Machine-learning estimates, not calculations

Formula; Symmetry; Case; Functional; Result
C; Fd-3m; 1NN complex of the Fe_i defect with O substituting for C; surrogate HSE06; binding energy (Fermi level at mid-gap) 3.39 eV
InGaZnO4; P2/m; first-neighbour pair formed by one Si atom in place of a host In atom and one P atom in place of a host Ga atom, an ordered alloy; ML-predicted HSE06; binding energy (positive if they attract) (Fermi level at the valence band's top) -0.22 eV
β-Si3N4; -; nearest-neighbor pair of Ga in place of one Si atom and B at a Si site; ML-HSE06; binding energy of the -2 complex -0.53 eV
tungstenite (WS2); P63/mmc; complex of Sn substituting for W and a H_i interstitial; ML-estimated HSE06; energy gain upon Sn_W(-2) + H_i(+1) → Sn_W–H_i(-1) 1.53 eV
diamond cubic Si; -; single B atom replacing Si paired with the Sc_Si substitutional defect at nearest-neighbour distance; ML-estimated HSE06; binding energy associated with B_Si(-1) + Sc_Si(0) → B_Si–Sc_Si(-1) 0.46 eV
zinc-blende GaAs; -; substitutional Al on the Ga site next to an extra Mn atom between lattice sites; ML-HSE06; energy lowering upon pairing, Al_Ga(0) + Mn_i(+1) → Al_Ga–Mn_i(+1) 0.13 eV
theta-Al2O3; C2/m; Cu at a site normally held by Al next to a single H interstitial; ML-predicted HSE06; energy released by the reaction Cu_Al(0) + H_i(+1) → Cu_Al–H_i(+1) 0.52 eV
monoclinic HfO2; P21/c; Fe on Hf's site next to Sn on Hf's site; ML-HSE06; binding energy for all-neutral constituents 0.04 eV
α-GaN; -; Be_i interstitial beside Zr substituting for Ga; ML-HSE06; stabilization energy of the pair in Zr_Ga(+1) + Be_i(+2) + 2 e⁻ → Zr_Ga–Be_i(+1) -0.08 eV
bixbyite In2O3; Ia-3; complex of the Na interstitial and Zn substituting for In at nearest-neighbour separation; ML-estimated HSE06; binding energy with pair and constituents neutral 2.56 eV
α-quartz SiO2; -; Se on the O site next to an O interstitial; estimated HSE06; complex binding energy, Se_O(0) + O_i(0) → Se_O–O_i(0) 2.48 eV
quartz-type GeO2; -; complex of a selenium atom occupying an oxygen site and a tungsten atom occupying a germanium site; estimated HSE06; complex binding energy for total charge +2 0.37 eV
bulk 2H-MoS2; -; first-neighbour pair formed by substitutional Ag on the Mo site and a vacancy left by a missing Mo atom; ML-HSE06; binding energy (positive if they attract) (Ag_Mo(-1) + v_Mo(-2) → Ag_Mo–v_Mo(-3)) 1.01 eV
antiferrodistortive SrTiO3; -; B on Ti's site next to La on Sr's site; ML-HSE06; binding energy of the complex formed via B_Ti(0) + La_Sr(+1) → B_Ti–La_Sr(+1) -0.02 eV
zinc-blende GaSb; -; As on Ga's site next to interstitial Co; estimated HSE06; binding energy (positive if they attract) (between neutral defects) 0.32 eV
zinc-blende CdTe; -; nearest-neighbor pair of substitutional zirconium on the cadmium sublattice and sodium on the cadmium site; ML-estimated HSE06; complex binding energy, Na_Cd(-1) + Zr_Cd(+2) → Na_Cd–Zr_Cd(+1) 0.58 eV
cuprite Cu2O; -; Fe_Cu-Li_i pair; surrogate HSE06; binding energy in the neutral charge state 0.55 eV
w-AlN; -; single Nb atom replacing Al directly beside Ga occupying one Al site; ML-predicted HSE06; fixed-charge binding energy for Ga_Al(0) + Nb_Al(-1) → Ga_Al–Nb_Al(-1) 0.09 eV
wurtzite ZnO; P63mc; interstitial Be atom and the Se-on-O substitution on neighbouring sites; ML-estimated HSE06; binding energy (positive if they attract) (Se_O(0) + Be_i(+2) → Se_O–Be_i(+2)) 0.08 eV
β-Ga2O3; -; Li_Ga-Ga_i pair; ML-HSE06; neutral complex dissociation energy 8.34 eV
zinc-blende GaP; -; single Li atom replacing Ga directly beside a single Se atom replacing P; ML-HSE06; association energy for Li_Ga(-1) + Se_P(+1) → Li_Ga–Se_P(0) 0.91 eV
diamond-cubic Ge; Fd-3m; Li_i defect next to the O interstitial; ML-predicted HSE06; energy gain upon Li_i(+1) + O_i(0) → Li_i–O_i(+1) 0.38 eV
SiGe, ordered as zinc blende (the real alloy is random); -; Be_i-O_i pair; estimated HSE06; binding energy (positive if they attract) (between neutral defects) 0.57 eV
cubic ZnSe; -; Li on Zn's site next to Mg on Zn's site; ML-predicted HSE06; pair binding energy at total charge -1 0.03 eV